Rough figures, taken from calculations and perturbed at random.

With approximate r²SCAN, the metastable (0/-) acceptor level above the valence band for Zr on Hf's site next to interstitial H in monoclinic HfO2 (P21/c) is 2.09 eV.
Within the approximate HSE approximation, the metastable (4+/3+) transition level above the valence band for an aluminum substitutional on zirconium next to a chlorine substitutional on oxygen in monoclinic ZrO2 (remark: the host may rearrange around Al_Zr–Cl_O(+4)) takes the value about 1.35 eV.
The approximate r²SCAN functional places the metastable (2+/+) double donor level above the valence band for N on O's site in rhombohedral LaAlO3 (R-3c) at about 0.22 eV.
Note on a titanium monovacancy in tetragonal SrTiO3 (remark: sensitive to the host's soft mode; the perfect host can distort, which the reference lacks; v_Ti can rearrange into a lower defect): metastable (2-/3-) triple acceptor level above the valence band with approximate r²SCAN is about 0.33 eV.
